In place of calculations or measurements, all entries below give a machine-learned model's estimate of what the named method would yield. Some random noise has been added.

As for Al_Ge-Fe_Ge in zinc-blende Si0.5Ge0.5 (chemically ordered alloy), the pair binding energy for neutral pair from neutral constituents (isolated defects minus complex) with surrogate HSE06 comes out at 0.6 eV.
In the surrogate r²SCAN description of an interface between Sc3Si5 and Ge(001) containing an extra Cl atom between lattice sites (remark: an idealized interface), the dopant segregation energy is -3.8 eV.
For a system consisting of an interstitial Mn atom sitting between the ZrGe2 film and the SiGe(001) surface (remark: an idealized interface), the surrogate r²SCAN energy of segregation (dopant at the optimal interface site minus dopant in the semiconductor) is -2.11 eV.
System: a vacancy decorated with three Bi on adjacent substitutional sites in diamond cubic elemental silicon with the Zr interstitial attached (remark: all defects neutral); functional: surrogate HSE06; binding energy of the added interstitial: 1.8 eV.
